Estimated by a model fitted to DFT

P63/mcm Ta5N6(0001)/Cmcm zirconium digermanide (010) was studied in ML-estimated r2SCAN+rVV10, where its work of separation equals 2.94 J/m².

Within ML-estimated r2SCAN+rVV10, P63/mmc Er(0001) on Pm-3m Ti3AlC(111) is found to have a work of separation of 3.74 J/m².

Pnma diniobium carbide (100)/P42/mmc platinum(II) sulfide (112) was studied in ML-estimated r2SCAN+rVV10 (remark: this method failed a lab check: work of separation), where its work of separation equals 3.51 J/m².

Pm-3m ScPt3(110)/P-43m Cu3VS4(110) was studied in ML-estimated r2SCAN+rVV10 (remark: this method failed a lab check: work of separation), where its work of separation equals 2.12 J/m².

P42/mnm chromium dioxide (100)/Cmcm CaAg(010) was studied in ML-estimated r2SCAN+rVV10, where its work of separation equals 2.94 J/m².

Within ML-estimated r2SCAN+rVV10, Pm-3m YAg(111) on F-43m SiC(100) (remark: this method failed a lab check: work of separation) is found to have a work of separation of 3.95 J/m².

P-6m2 tantalum nitride (10-10)/P63/mmc zirconium(10-11) was studied in ML-estimated r2SCAN+rVV10, where its work of separation equals 3.79 J/m².

Within ML-estimated r2SCAN+rVV10, Pnma ZrPtGe(001) on P63/mmc PtSn(10-11) is found to have a work of separation of 3.08 J/m².

Within ML-estimated r2SCAN+rVV10, I-42m Ag2BaGeS4(110)/C2/m arsenic telluride (100) is found to have a work of separation of 0.45 J/m².

I4/mmm NbGa3(112)/F-43m cadmium selenide (110) was studied in ML-estimated r2SCAN+rVV10 (remark: this method failed a lab check: work of separation), where its work of separation equals 0.91 J/m².

Within ML-estimated r2SCAN+rVV10, P6/mmm NbAu2(10-10) on Fddd RuAl2(001) (remark: this method failed a lab check: work of separation) is found to have a work of separation of 3.78 J/m².

Within ML-estimated r2SCAN+rVV10, P4/mmm platinum manganese (110)/I4/mmm Gd2BiO2(101) is found to have a work of separation of 2 J/m².

Within ML-estimated r2SCAN+rVV10, P63/mmc manganese antimonide (10-10)/P-3m1 barium magnesium niobate (11-20) (remark: this method failed a lab check: work of separation) is found to have a work of separation of 0.86 J/m².

Within ML-estimated r2SCAN+rVV10, Pm-3m CoAl(100) on Fm-3m ThN(111) is found to have a work of separation of 4.99 J/m².

Pnma calcium zirconate (001)/P42/mnm RuIn3(101) was studied in ML-estimated r2SCAN+rVV10, where its work of separation equals 1 J/m².

Fd-3m silicon(111)/P63mc gallium nitride (0001)A was studied in ML-estimated r2SCAN+rVV10, where its work of separation equals 3.53 J/m².

Pm-3m ScPt3(100) on Fm-3m MgS(100) was studied in ML-estimated r2SCAN+rVV10 (remark: this method failed a lab check: work of separation), where its work of separation equals 1.36 J/m².

P3221 SiO2(01-11) on P-3m1 Nd2O3(01-11) was studied in ML-estimated r2SCAN+rVV10, where its work of separation equals 2.18 J/m².

Within ML-estimated r2SCAN+rVV10, tantalum disilicide (10−11) covered by osmium(0001) (remark: this method has passed no lab check, and failed one on pairs that react) is found to have a work of separation of 4.43 J/m².

Within ML-estimated r2SCAN+rVV10, P63/mmc titanium(10-11)/C2/m tantalum diarsenide (10-1) is found to have a work of separation of 4 J/m².

C2/m niobium ditelluride (20-1)/I-42d silica(100) was studied in ML-estimated r2SCAN+rVV10 (remark: this method failed a lab check: work of separation), where its work of separation equals 0.54 J/m².

C2/m Nb2Se(100)/I4/mmm indium(001) was studied in ML-estimated r2SCAN+rVV10, where its work of separation equals 1.43 J/m².

Within ML-estimated r2SCAN+rVV10, Sn-terminated titanium tin carbide (0001) covered by CuZn(110) (remark: this method has passed no lab check, and failed one on pairs that react) is found to have a work of separation of 1.94 J/m².

P-6m2 tantalum nitride (10-10)/I41/amd tungsten monoboride (112) was studied in ML-estimated r2SCAN+rVV10, where its work of separation equals 2.24 J/m².